Machine-learning estimates for possibly hypothetical materials (not calculations):

ML-r²SCAN+rVV10 gives cubic NaBr(100) grown on γ-AgI(110) (remark: this method failed a lab check) an interface separation energy of 0.2 J/m2.
ML-r²SCAN+rVV10 predicts that hexagonal NbN(10-10) grown on orthorhombic Ag2SO4(011) (remark: this method failed a lab check) has an interface separation energy of 0.8 J/m2.
ML-r²SCAN+rVV10 gives cubic V3Sn(100) grown on orthorhombic Nb2B3(010) (remark: this method failed a lab check) an interface separation energy of 4.5 J/m2.
ML-r²SCAN+rVV10 predicts that fcc Co(110) grown on α-CdP2(100) (remark: this method failed a lab check) has an interface separation energy of 2.2 J/m2.
ML-r²SCAN+rVV10 predicts that orthorhombic CrB(010) grown on trirutile Bi2MgO6(101) (remark: this method failed a lab check) has an interface separation energy of 5.1 J/m2.
ML-r²SCAN+rVV10 predicts that orthorhombic Ta3N5(110) grown on orthorhombic BiVO4(010) (remark: this method failed a lab check) has an interface separation energy of 1.1 J/m2.
ML-r²SCAN+rVV10 gives hexagonal SrAg5(0001) grown on cubic TiIr3(100) (remark: this method failed a lab check) an interface separation energy of 3.1 J/m2.
ML-r²SCAN+rVV10 gives α-V3S(101) grown on rhombohedral PtTe(0001) (remark: this method failed a lab check) an interface separation energy of 1.8 J/m2.
ML-r²SCAN+rVV10 gives pyrochlore La2Zr2O7(110) grown on orthorhombic Sb2Se3(100) (remark: this method failed a lab check) an interface separation energy of 0.4 J/m2.
ML-r²SCAN+rVV10 gives bcc Li(110) grown on monoclinic Sr2B2O5(001) (remark: this method failed a lab check) an interface separation energy of 0.8 J/m2.
ML-r²SCAN+rVV10 predicts that P63/mmc NbSe2(0001) on Fd-3m Si(110) (remark: this method failed a lab check) has an interface separation energy of 1.1 J/m2.
ML-r²SCAN+rVV10 gives fcc Rh(100) grown on CaSrTi2O6(100) [I4mm] [perovskite (110)] (remark: this method failed a lab check) an interface separation energy of 1.7 J/m2.